{"formula": "MgSnF6", "sg": "R-3", "case": "at 300 K", "xc": "ML-r2SCAN meta-GGA", "k_L (no isotope scattering) [W/(m K)]": 6.2}